Q: What does ML-r²SCAN give for MgFe3Ga (Cmcm)?
A: The average interband contribution to Im(ε) in the 800–2500 nm range is 34.7.

Q: What does ML-r²SCAN give for Sr2GeZnN (P21/m)?
A: The average interband contribution to Im(ε) in the 800–2500 nm range is 7.1.